Estimates for ideal, clean interfaces

At the surrogate r2SCAN+rVV10 level, Tm(10-11) (P63/mmc) on a PdCu3(110) (Pm-3m) substrate shows a work of separation per unit area of 3.74 J/m^2. At the surrogate r2SCAN+rVV10 level, NbN(100) (Fm-3m) on a Ta2C(01-11) (P-3m1) substrate shows a work of separation per unit area of 3.18 J/m^2. At the surrogate r2SCAN+rVV10 level, Hf(10-10) (P63/mmc) on a Mg(10-10) (P63/mmc) substrate shows a work of separation per unit area of 2.74 J/m^2. According to surrogate r2SCAN+rVV10, Pm-3m CoAl(100) on P63/mmc Ta4AlC3(0001) has a work of separation per unit area of 6.59 J/m^2. According to surrogate r2SCAN+rVV10, R-3c Zr3O(10-11) on C2/m CoGe(100) has a work of separation per unit area of 3.69 J/m^2. According to surrogate r2SCAN+rVV10, ThNi2(10-11) (P6/mmm) on a TiB2(0001) (P6/mmm) substrate has a work of separation per unit area of 4.97 J/m^2. According to surrogate r2SCAN+rVV10, CdS(0001)A (P63mc) on a Rb2HgO2(101) (I4/mmm) substrate has a work of separation per unit area of 0.65 J/m^2. At the surrogate r2SCAN+rVV10 level, MgAl2O4(110) (Fd-3m) on a TlBr(110) (Pm-3m) substrate shows a work of separation per unit area of 0.67 J/m^2. According to surrogate r2SCAN+rVV10, Co(0001) (P63/mmc) on a KBr(100) (Fm-3m) substrate (remark: this method failed a lab check: work of separation) has a work of separation per unit area of 0.4 J/m^2. According to surrogate r2SCAN+rVV10, the Ga(010)/AlF3(01−12) (rhombohedral trifluoride type) interface (remark: this method failed a lab check: a work of adhesion's change between two substrates) has an interface separation energy of 0.33 J/m^2. According to surrogate r2SCAN+rVV10, TaN(100) (Fm-3m) on a Tc(0001) (P63/mmc) substrate has a work of separation per unit area of 3.85 J/m^2. At the surrogate r2SCAN+rVV10 level, P4/mmm FePt(101) on C2/c Al2Ge2O7(110) (remark: this method failed a lab check: work of separation) shows a work of separation per unit area of 0.89 J/m^2. According to surrogate r2SCAN+rVV10, SrCuAs(11-20) (P63/mmc) on a Sb2TeSe2(0001) (R3m) substrate has a work of separation per unit area of 0.6 J/m^2. At the surrogate r2SCAN+rVV10 level, Pm-3m LaZn(110) on R-3m B6As(10-11) (remark: this method failed a lab check: work of separation) shows a work of separation per unit area of 3.04 J/m^2. According to surrogate r2SCAN+rVV10, MoN(10-11) (P63mc) on an Au(100) (Fm-3m) substrate has a work of separation per unit area of 2.47 J/m^2. At the surrogate r2SCAN+rVV10 level, P4132 Ta3Al2C(100) on P2/c ScNbO4(010) (remark: this method failed a lab check: work of separation) shows a work of separation per unit area of 2.05 J/m^2.